ML-r2SCAN+U gives GaVAl2Sr6O12 (space group P1, #1) (remark: without LO-TO splitting) a highest zone-center phonon frequency of 826 cm-1. ML-r2SCAN+rVV10 gives Au2CuFrS2 (space group C2/m, #12) (remark: without LO-TO splitting) a highest zone-center phonon frequency of 389 cm-1.